Rough figures, taken from calculations and perturbed at random.

Next is Si migration by the vacancy mechanism in W (Im-3m, bcc, on W's site, paired with a vacancy of W), where approximate r²SCAN puts the solute-vacancy binding energy (positive = attractive) at about 0.47 eV.
For reference, the approximate HSE segregation energy from bulk In<sub>0.5</sub>Ga<sub>0.5</sub>P for the hydrogen interstitial at the interface between In<sub>0.5</sub>Al<sub>0.5</sub>P and the In<sub>0.5</sub>Ga<sub>0.5</sub>P(001) substrate (1.55×10¹⁴ per cm²) is -0.02 eV.
Approximate r2SCAN+rVV10 with HSE06 band edges puts the band offset CBM(film) − CBM(substrate) for trigonal Li<sub>2</sub>CeN<sub>2</sub>(0001) on rhombohedral B<sub>6</sub>As(0001) at 1.23 eV.
The value we adopt for the approximate HSE E<sub>CBM</sub> - E(+2/+1) of the (Ca<sub>Al</sub>–Ga<sub>Al</sub>) defect complex in sapphire (alumina) is about 7.47 eV.
Based on approximate r2SCAN+rVV10 with HSE06 band edges, the band offset VBM(bottom layer) − VBM(top layer) for the 2D heterostructure PtSTe/InSe (remark: this method failed a lab check: barrier for holes) is estimated at about -1.53 eV.
Note that the approximate r²SCAN upper bound for the barrier height of long-range 3-D migration for interstitial Ga diffusion in tungsten diselenide (WSe<sub>2</sub>) (P6<sub>3</sub>/mmc, no. 194, bulk 2H, q = +1) (remark: r2SCAN's barrier changed by -0.13 eV from the smaller supercell to the larger, so it may not be converged in the cell's size) is 4.5 eV.
Turning to the (N<sub>O</sub>–v<sub>O</sub>) defect complex in wurtzite zinc oxide, the approximate HSE metastable E<sub>CBM</sub> - E(+1/0) amounts to about 0.06 eV.
At the approximate HSE level, the pair binding energy (E<sub>F</sub> at the CBM, isolated defects minus complex) for the (C<sub>P</sub>–Mg<sub>In</sub>) defect complex in cubic indium phosphide (F-43m, no. 216) is -0.59 eV.
Question: For interstitial Ta diffusion in germanium dioxide (GeO<sub>2</sub>) (P3<sub>1</sub>21, no. 152, α-quartz, q = +2, unpaired electrons: 1) (remark: In r2SCAN a form with the displaced host atom further from the guest, or the host further rearranged, lies up to 0.3 eV below the lowest compact form), what is the migration barrier E<sub>m</sub> in the [0 0 1] direction in approximate HSE? Answer: about 0.8 eV.
Evaluating the energy change on moving from the main interface site to an interstitial site in the bulk of germanium for an interstitial Li atom at the GaAs-on-Ge(110) interface (1.46×10¹⁴ per cm²) with approximate r²SCAN gives about 0.03 eV.
For a-Pt<sub>0.50</sub>Si<sub>0.50</sub>/Si interface model 1 with Sb_Si in plane 4 (site 1, 4 Si in the first shell), the approximate HSE06+SOC (Ansatz) electron SBH shift is about -1.16 eV.
This section concerns the 2D heterostructure Cu<sub>2</sub>WS<sub>4</sub>/PbFI, whose band offset CBM(top layer) − CBM(bottom layer) in approximate r2SCAN+rVV10 with HSE06 band edges is about 0.42 eV.
In the case of interstitial Au diffusion in boron nitride (BN) (P6<sub>3</sub>/mmc, no. 194, hexagonal, q = -1), the E<sub>mig</sub> within the (0 0 1) plane from approximate HSE is about 0.69 eV.
In this work, the pair binding energy (neutral defects, isolated defects minus complex) for the (In<sub>Zn</sub>–Na<sub>Zn</sub>) defect complex in wurtzite zinc oxide (remark: a level of Na_Zn may be missing) at the approximate HSE level is about 3.19 eV.
Method: approximate r²SCAN; property: lowest energy found at a separation of 4.37 Å relative to the nearest-neighbor pair (charge state -3); structure: the (Be<sub>Al</sub>–Li<sub>Al</sub>) defect complex in 2H-aluminum nitride; value: about -0.35 eV.
Modelling the 2D heterostructure ZrSeS/Mo<sub>x</sub>W<sub>1−x</sub>Se<sub>2</sub> (x = 0.25) (remark: this method failed a lab check: barrier for holes) with approximate r2SCAN+rVV10 with HSE06 band edges, one finds that the band offset VBM(bottom layer) − VBM(top layer) is about 1.20 eV.
For S replacing As at the interface between In<sub>0.25</sub>Ga<sub>0.75</sub>As and the GaAs(001) substrate (0.78×10¹⁴ per cm²), the segregation energy from bulk GaAs at the approximate r²SCAN level of theory is about -0.14 eV.
As for O-vacancy-assisted migration of O-site N in titanium dioxide (TiO<sub>2</sub>) (P4<sub>2</sub>/mnm, no. 136, rutile, q = +1) (remark: The test that the top is a first-order saddle didn't settle), the 3D migration barrier with approximate r²SCAN comes out at 1.3 eV.
